* NbZn3CoPt3 in Pm: ML-DFT (r2SCAN) bare plasma frequency ωpl 3.12 eV
* Ca2HfGe4Ir2Rh in P-4m2: ML-DFT (r2SCAN) bare plasma frequency ωpl 3.73 eV
* Fe7Mn2 in P-3m1: ML-DFT (r2SCAN) bare plasma frequency ωpl 5.21 eV
* MnCr2Nb in F-43m: ML-DFT (r2SCAN) bare plasma frequency ωpl 2.72 eV
* PdCoFe3 in Cmmm: ML-DFT (r2SCAN) bare plasma frequency ωpl 5.97 eV
* IrNi3Ga4In12 in P3: ML-DFT (r2SCAN) bare plasma frequency ωpl 4.22 eV
* Al2Zn3Cu2Pd2 in C2/m: ML-DFT (r2SCAN) bare plasma frequency ωpl 7.08 eV
* Au3PtIr12Sr16 in Pmm2: ML-DFT (r2SCAN) bare plasma frequency ωpl 2.39 eV
* Sr4RhPt in C2/c: ML-DFT (r2SCAN) bare plasma frequency ωpl 2.36 eV
* Ga2Y9Cr in P4/mmm: ML-DFT (r2SCAN) bare plasma frequency ωpl 1.85 eV
* MgAl3V4Ni56 in C2/m: ML-DFT (r2SCAN) bare plasma frequency ωpl 2.49 eV
* ZnBa2As2 in P4/mbm: ML-r²SCAN+rVV10 bare plasma frequency ωpl 1.05 eV
* SrYPPdW in P4/mmm: ML-DFT (r2SCAN) bare plasma frequency ωpl 3.50 eV
* NiAuAs4 in P21/c: ML-DFT (r2SCAN) bare plasma frequency ωpl 3.80 eV
* Sr18Ti2Ni3Pt16Rh3 in C2/m: ML-r²SCAN+rVV10 bare plasma frequency ωpl 1.98 eV
* Ba2AuGa5 in Cmcm: ML-DFT (r2SCAN) bare plasma frequency ωpl 2.67 eV
* Mn9Mo2Sc in C2: ML-DFT (r2SCAN) bare plasma frequency ωpl 1.14 eV
* Ti3Er2Si4 in P41212: ML-DFT (r2SCAN) bare plasma frequency ωpl 1.63 eV
* AlCu2S3 in Cc: ML-DFT (r2SCAN) bare plasma frequency ωpl 2.37 eV
* Ta10SiGe3As2 in P4/mmm: ML-DFT (r2SCAN) ħω_p (r²SCAN) 3.47 eV
* Al2Fe6Zr3Hf in P-31m: ML-DFT (r2SCAN) bare plasma frequency ωpl 2.16 eV
* Sc4SbS3 in I4/mmm: ML-DFT (r2SCAN) bare plasma frequency ωpl 4.52 eV
* Cu8IrCa3 in R3m: ML-DFT (r2SCAN) bare plasma frequency ωpl 3.39 eV
* Ga2Ag4Mg3 in C2/m: ML-DFT (r2SCAN) bare plasma frequency ωpl 6.25 eV
* Al2PtLaGe in I4mm: ML-DFT (r2SCAN) bare plasma frequency ωpl 3.86 eV
* GaZnPt2Sr in I-4m2: ML-DFT (r2SCAN) bare plasma frequency ωpl 5.49 eV
* Al2GaCuLa in Imm2: ML-DFT (r2SCAN) bare plasma frequency ωpl 4.32 eV
* Pd2Ge3Al3 in Immm: ML-DFT (r2SCAN) bare plasma frequency ωpl 4.83 eV
* PtPd2La2 in Amm2: ML-DFT (r2SCAN) bare plasma frequency ωpl 3.66 eV
* ZrSc5C6 in C2/m: ML-DFT (r2SCAN) ħω_p (r²SCAN) 4.44 eV
* GaFe3 in Pmm2: ML-DFT (r2SCAN) bare plasma frequency ωpl 5.45 eV
* MgCaSi in P4/nmm: ML-DFT (r2SCAN) bare plasma frequency ωpl 0.83 eV